Machine-learning estimates, not calculations

Task: estimate the ML-r²SCAN+rVV10 result for hexagonal ZrNi3 (0001) with a cubic PdCu3 (100) overlayer.
Answer: interfacial work of separation 3.8 J m-2